Crystal	Space group	System	Functional	Remark	Result
I4/mmm ZrH₂(101)/C2/m Zn₂V₂O₇(110)	-	-	ML-r2SCAN+rVV10 with HSE06 band edges	this method failed a lab check	Schottky barrier Φ_n 0.31 eV
TiAl₃/ZnSe(001) Schottky junction	-	-	ML-r²SCAN	-	interface energy E_int 0.74 J m-2
amorphous Ge26Sb36Se26Te12	-	-	ML-r²SCAN	a learned potential made the glass	static dielectric constant ε_0 31.3
RbSr₅Sb₂As₄	Pmmn	-	ML-r2SCAN+rVV10	without LO-TO splitting	top zone-centre optical mode 217 cm-1
Zn₄SiN₄	Pbca	-	ML-r2SCAN+rVV10	without LO-TO splitting	top zone-centre optical mode 883 cm-1
TiAl2 on AlGaN2(0001)	-	-	ML-r2SCAN with HSE06 band edges	this method failed a lab check	Schottky barrier Φ_n 1.24 eV
Pm3̄m RuAl(110)/P3₂21 SiO₂(101̄0), fit 3	-	-	ML-r2SCAN+rVV10 with HSE06 band edges	this method failed a lab check	Schottky barrier Φ_n 3.64 eV
Ca₃V₂H₂O₅(011) surface	Immm	from the bulk band edges	ML-r²SCAN	-	ionization energy 2.78 eV
V3P2Rh5O20	Cmme	neutral Rh vacancy, Rh-rich	ML-r²SCAN	-	defect formation energy 3.66 eV
RbAs₂O₆	C2/m	-	ML-r²SCAN	-	high-frequency dielectric constant ε_∞ 3.53
Fe₅Zn(101) surface	Cmmm	-	ML-r²SCAN	-	surface formation energy 2.29 J m-2
bilayer HfF₄	-	-	ML-r2SCAN+rVV10	this method failed a lab check	reversible work of separation per unit interface area 0.476 J m-2
Al₂Bi₃Pd₄Rh₃	P4/mmm	-	ML-r²SCAN	-	orientation-averaged linear expansion coefficient α(300 K) 14.9 ×10⁻⁶ K⁻¹
Ra4Ca8Hf2ZrN12	P-1	-	ML-r²SCAN	-	effective mass of electrons 0.51 m0
SrLa2AlO	P4/mmm	-	ML-r2SCAN+rVV10	-	formation enthalpy -1.41 eV per atom
La4Al2O9	P21/c	F on O's site, in the growth that favours it most	ML-r2SCAN with HSE06 band edges	further charges may be stable	defect formation enthalpy with the Fermi energy at midgap -1.19 eV
Nd₂CuRhO₆(100) surface	P2₁/c	-	ML-r²SCAN	-	surface formation energy 1.39 J m-2
Y₃BeCrIn₆S₁₆	P1̄	at 300 K	ML-r2SCAN+rVV10	-	isotope-pure lattice thermal conductivity (LTC) 1.56 W/mK
Mg₈Hg₇NbSe₈S₇Cl	Cm	-	ML-HSE	-	predicted band gap E_g 0.54 eV
ScIr₂Si₂(112) surface	P4/nmm	-	ML-RPBE	-	E_ads(H) from RPBE -0.55 eV
PdTh7O16	R-3m	-	ML-r²SCAN	-	static dielectric constant ε_0 22.1
Zn₀.₃₇₅Mg₀.₆₂₅S₀.₁₈₇₅Te₀.₈₁₂₅/Zn₀.₁₈₇₅Cd₀.₈₁₂₅Se₀.₃₇₅Te₀.₆₂₅ heterojunction grown on Zn₀.₁₂₅Cd₀.₈₇₅Se(001)	-	-	ML-HSE06+SOC	this method failed a lab check	valence band offset (Zn₀.₃₇₅Mg₀.₆₂₅S₀.₁₈₇₅Te₀.₈₁₂₅ relative to Zn₀.₁₈₇₅Cd₀.₈₁₂₅Se₀.₃₇₅Te₀.₆₂₅) -0.34 eV
Cd₅TeS₄	I4̄m2	point defect In_Cd	ML-r2SCAN+rVV10 with HSE06 band edges	further charges may be stable	ε(0/+) − E_v 1.33 eV
KPt4Rh4	I422	(310) surface	ML-r²SCAN	-	work function φ 4.15 eV
Sr₇Zn₃Se₁₀	P2	-	ML-DD-r2SCANH with spin-orbit coupling	-	predicted band gap E_g 3.22 eV
glassy Te-Sb-Si (17 at.% Sb and 17 at.% Si, balance Te)	-	-	ML-r2SCAN+D3	a learned potential made the glass	formation energy E_f 0.02 eV per atom
Y2BC2	I4/mmm	-	ML-r²SCAN	-	ρ(300 K) 27.8 μΩ cm
LaPt2 on BeTe(110)	-	-	ML-r2SCAN with HSE06 band edges	this method failed a lab check	Schottky barrier Φ_n 1.68 eV
Ir2Pb3	R-3c	(11-23) surface	ML-r²SCAN	-	work function φ 4.13 eV
P6/mmm La₁₀Si₈O₃(101̄0) grown on I4/mcm CuAl₂(211)	-	-	ML-r2SCAN+rVV10	this method failed a lab check	work of separation (WoS) 2.06 J m-2
Li₄Sc₂SO₃F₂	C2/c	-	ML-r²SCAN	-	effective mass of electrons 1.48 m0
Hf4CoNiP2	Pm	-	ML-r²SCAN	-	Drude plasma frequency 2.73 eV